Estimated by a model fitted to DFT

a calcium carbonate (0001)/Al$_{5}$C$_{3}$N(0001) junction was studied in surrogate r²SCAN+rVV10, where its work per unit area to separate the interface into two free surfaces equals 0.72 J/m².